Rough figures, taken from calculations and perturbed at random

{"compound": "HfO2", "space_group": "Pca21", "system": "Sc on Hf's site next to a vacancy of O", "method": "approximate HSE06", "E_bind for Sc_Hf⁻ + Vac_O²⁺ -> (Sc_Hf-Vac_O)⁺ (positive means attraction) [eV]": 1.3}
{"compound": "rutile GeO2", "space_group": "P42/mnm", "system": "As on Ge's site next to a vacancy of Ge", "method": "approximate HSE06", "remark": "the host may rearrange around As_Ge–v_Ge(0); As_Ge–v_Ge can rearrange into a lower defect; the host may rearrange around v_Ge(-1); v_Ge can rearrange into a lower defect", "E_bind for As_Ge⁺ + Vac_Ge⁻ -> (As_Ge-Vac_Ge)⁰ (positive means attraction) [eV]": 0.95}